Output of a DFT surrogate for possibly hypothetical materials (not calculations).

AgS6Sc3 (#146), S vacancy hopping, path: the easiest by ML-r2SCAN on a learned potential's paths => migration barrier 0.69 eV
Mo8P5 on SiGe(001) by ML-r2SCAN => interface energy 1.21 J/m²
Ca3Ge2P4 (P21/c), Se on P's site, in the growth that favours it most by ML-r2SCAN with HSE06 band edges (remark: further charges may be stable) => formation energy with Fermi level in mid gap 0.71 eV
junction between β-AlxIn1−xGaO3 (x = 0.5) and β-Al0.5In0.25Ga1.25O3 on β-Al0.5Ga1.5O3(−201) by an ML model of a dielectric-dependent hybrid with spin–orbit coupling (remark: this method failed a lab check) => hole barrier from the first layer into the second 0.26 eV